# Approximate values from a learned model (not simulated directly)

compound	space group	system	theory	remark	ionization potential [eV]
(0001) Bi3Ga3W2Se13 surface	No. 149	-	ML-r2SCAN+rVV10	-	5.00
(101) Ba3CO5 surface	No. 140	-	ML-r2SCAN meta-GGA	-	4.09
(100) K2HfW3O12 surface	No. 212	-	ML-r2SCAN meta-GGA	-	6.78
(010) CsErBeSe3 surface	No. 63	-	ML-r2SCAN meta-GGA	4f levels left out	2.80
(101) Ca2Si2AsP3 surface	No. 5	-	ML-r2SCAN+rVV10	-	4.67
(001) ZnIn6V4O20 surface	No. 2	-	ML-r2SCAN meta-GGA	-	7.30
(001) MgHg2CdTe4 surface	No. 121	-	ML-r2SCAN+rVV10	-	5.58
(110) Cu2BeSiO4 surface	No. 121	-	ML-r2SCAN+rVV10	-	5.11
(10-12) magnesium thioaluminate surface	No. 164	-	ML-r2SCAN+D4	-	5.83
(20-1) LiIrZr2O6 surface	No. 15	-	ML-r2SCAN meta-GGA	-	4.62
(110) Hf2CeO3N2 surface	No. 36	-	ML-r2SCAN meta-GGA	-	5.24
(100) Li7N2Br surface	No. 65	-	ML-r2SCAN meta-GGA	-	3.21
Ca3Dy2Ge3O12	Ia-3d	(110) surface	ML-r2SCAN meta-GGA	4f levels left out	5.33
(10-1) Ca3Pd2O6 surface	No. 15	-	ML-r2SCAN meta-GGA	-	4.03
Rb2S3	Cmc21	(110) surface	ML-r2SCAN+rVV10	-	3.75
(100) cadmium diphosphide surface	No. 205	-	ML-r2SCAN+rVV10	-	4.59
(110) BHS2 surface	No. 33	-	ML-GGA-PBEsol	-	6.05
BiInO2F2	Pbcm	(100) surface	ML-r2SCAN+U+rVV10	-	7.20
GeCr2Sb2O9	I4/mmm	(101) surface	ML-r2SCAN meta-GGA	-	5.38
(031) Sr3Zr2Ti(BO3)6 surface	No. 2	-	ML-r2SCAN meta-GGA	-	6.30
(100) ScPb2SbO8 surface	No. 10	-	ML-r2SCAN meta-GGA	-	7.64
(103) Zn2Si5N8 surface	No. 111	-	ML-r2SCAN meta-GGA	-	5.57
(02-21) beryllium sulfate surface	No. 155	-	ML-r2SCAN+rVV10	-	8.36
(110) CdAl2SiTe4 surface	No. 121	-	ML-r2SCAN meta-GGA	-	5.13
MgPd2O3	Cmcm	(100) surface	ML-r2SCAN+rVV10	-	4.75
(102) In5NP4 surface	No. 82	-	ML-r2SCAN+rVV10	-	5.34
(100) LaThSiO4V surface	No. 14	-	ML-r2SCAN meta-GGA	-	3.02
(100) Zr2TiO6 surface	No. 18	-	ML-r2SCAN meta-GGA	-	7.47
(10-1) MgZn5Be4S10 surface	No. 8	-	ML-r2SCAN+rVV10	-	6.55
(111) copper pyrovanadate surface	No. 12	-	ML-r2SCAN+U	-	7.55
AgZnInTe3	C2221	(101) surface	ML-r2SCAN meta-GGA	-	5.37
(001) Sc2Pb2O7 surface	No. 96	-	ML-r2SCAN+rVV10	-	6.52